{"compound": "ZrTi2O6", "space_group": "#62", "method": "ML-HSE06, on the structure from r2SCAN", "electronic permittivity": 5.34}
{"compound": "HoAlO3 (holmium orthoaluminate)", "space_group": "#221", "method": "ML-r2SCAN", "electronic permittivity by r2SCAN": 4.18}
{"compound": "Sm3MnGaTe7", "space_group": "P63", "method": "ML-r2SCAN and HSE06", "electronic permittivity": 9.5}
{"compound": "SmN", "space_group": "P3m1", "method": "ML-r2SCAN", "electronic permittivity by r2SCAN": 8.5}
{"compound": "LaAlO3", "space_group": "Cmcm", "method": "ML-HSE06", "electronic permittivity": 3.22}
{"compound": "HgS2", "space_group": "#98", "method": "ML-HSE06", "electronic permittivity": 6.72}
{"compound": "Zn3As2S6", "space_group": "#55", "method": "ML-r2SCAN", "electronic permittivity": 5.70}
{"compound": "TlCuAgO4", "space_group": "R3", "method": "ML-HSE06", "electronic permittivity": 11.0}
{"compound": "Cu2NbO4F", "space_group": "#14", "method": "ML-HSE06", "electronic permittivity": 4.41}
{"compound": "Ti4Al4O11", "space_group": "#9", "method": "ML-r2SCAN", "electronic permittivity by r2SCAN": 6.28}
{"compound": "Rb2CaHgF6", "space_group": "#1", "method": "ML-r2SCAN", "electronic permittivity by r2SCAN": 2.28}
{"compound": "MgZrNb2O8", "space_group": "#119", "method": "ML-HSE06", "electronic permittivity": 4.37}
{"compound": "Ba2Ga5Hg2O12", "space_group": "#1", "method": "ML-r2SCAN+U and HSE06", "electronic permittivity": 3.57}
{"compound": "LiFeV(P2O7)2", "space_group": "#1", "method": "ML-HSE06", "electronic permittivity": 3.21}
{"compound": "Ba2PrO3F", "space_group": "#129", "method": "ML-r2SCAN", "electronic permittivity": 3.54}
{"compound": "H2MgTiS4", "space_group": "#121", "method": "ML-HSE06", "electronic permittivity": 4.83}
{"compound": "Pb4TiO6", "space_group": "#9", "method": "ML-HSE06", "electronic permittivity": 4.94}
{"compound": "SrPd2S3", "space_group": "P21/m", "method": "ML-r2SCAN", "electronic permittivity by r2SCAN": 9.6}
{"compound": "C13H13BrN2O3", "space_group": "P-1", "method": "ML-HSE06", "electronic permittivity": 2.94}
{"compound": "Sm2Zr3Sc4PbO17", "space_group": "C2", "method": "ML-r2SCAN", "electronic permittivity by r2SCAN": 4.60}
{"compound": "Na3Cu2O4", "space_group": "#63", "method": "ML-r2SCAN and HSE06", "electronic permittivity": 3.86}
{"compound": "Cs3FeI4F", "space_group": "#8", "method": "ML-HSE06", "electronic permittivity": 2.99}
{"compound": "Gd2YGa3O9", "space_group": "P21/c", "method": "ML-HSE06", "electronic permittivity": 3.66}
{"compound": "BiMoO4F", "space_group": "#14", "method": "ML-HSE06", "electronic permittivity": 4.22}
{"compound": "Na2SrGeTe4", "space_group": "I-42m", "method": "ML-HSE06", "electronic permittivity": 6.74}
{"compound": "LiGeSi3As4", "space_group": "Pbam", "method": "ML-r2SCAN", "electronic permittivity": 9.4}
{"compound": "CaZrO3 (calcium zirconium trioxide)", "space_group": "#148", "method": "ML-HSE06", "electronic permittivity": 3.59}
{"compound": "C5H11NO2", "space_group": "#62", "method": "ML-HSE06", "electronic permittivity": 2.35}
{"compound": "NaAlP2S6", "space_group": "#43", "method": "ML-HSE06", "electronic permittivity": 4.20}
{"compound": "BaHfWO6", "space_group": "F-43m", "method": "ML-HSE06", "electronic permittivity": 4.01}
{"compound": "BaCa2F8", "space_group": "#12", "method": "ML-HSE06", "electronic permittivity": 2.61}
{"compound": "ordered Mg0.125Cd0.875S", "space_group": "#216", "method": "ML-r2SCAN", "electronic permittivity by r2SCAN": 5.23}